Surrogate-model predictions

According to estimated r2SCAN+rVV10, the interface between Be(0001) and rock salt-structured CaO(001) (remark: this method failed a lab check: a work of adhesion's change between two substrates) has a work of separation of 0.68 J/m².